Q: What does ML-DFT-r2SCAN give for Hf16AlCo3Si3GePd8 (P4mm)?
A: The reflectivity (550 nm) is 50 %.

Task: estimate the ML-DFT-r2SCAN result for Cr16BSe (I4/mmm).
Answer: reflectivity (550 nm) 53 %